ML-r2SCAN shifted to the HSE06 gap gives Sc2GaN3 in Immm an Abbe value of 13.5.

ML-r2SCAN shifted to the HSE06 gap gives NaBaZr2F11 in I41/a an Abbe value of 81.

ML-r2SCAN shifted to the HSE06 gap predicts that RhPS in R-3 has an Abbe value of 6.7.

ML-r2SCAN+rVV10 shifted to the HSE06 gap predicts that C4H8AgBF4Se2 in P-1 has an Abbe value of 18.4.

ML-r2SCAN+rVV10 shifted to the HSE06 gap gives Sr2IBrF2 in P4mm an Abbe value of 36.8.

ML-r2SCAN shifted to the HSE06 gap gives ordered K1.75Na0.25Li2HfS4 in P1 an Abbe value of 16.1.

ML-r2SCAN shifted to the HSE06 gap gives Na2Sr2ZrTiSO6 in P3 an Abbe value of 23.7.

ML-r2SCAN shifted to the HSE06 gap gives Sr2BN2Cl in I4132 an Abbe value of 28.2.

ML-r2SCAN+rVV10 shifted to the HSE06 gap gives C11H9Cl2NO2 in P-1 an Abbe value of 17.8.

ML-r2SCAN+U shifted to the HSE06 gap predicts that GdYbO3 in Pnma has an Abbe value of 52.4.

ML-r2SCAN shifted to the HSE06 gap predicts that Cs3TcH8 in I422 has an Abbe value of 22.9.

ML-r2SCAN shifted to the HSE06 gap predicts that CeMgPa2O8 in P-1 has an Abbe value of 20.8.

ML-r2SCAN+rVV10 shifted to the HSE06 gap gives Cs2GaNpBr6 in R3 an Abbe value of 24.8.

ML-r2SCAN shifted to the HSE06 gap predicts that AgRhO2 in P2/c has an Abbe value of 7.6.

ML-r2SCAN shifted to the HSE06 gap predicts that K3Be2ZnF9 in P-3m1 has an Abbe value of 128.

ML-r2SCAN+rVV10 shifted to the HSE06 gap predicts that CsK2AgBr4 in Cmcm has an Abbe value of 31.0.